# Machine-learning estimates for real and hypothetical materials (not calculations)

ML-HSE06 with spin–orbit coupling run on InAs/In₀.₅Al₀.₂₅Ga₀.₂₅As heterostructure on a (001) InP substrate (remark: this method failed a lab check) finished: hole barrier from the first layer into the second = 0.3 eV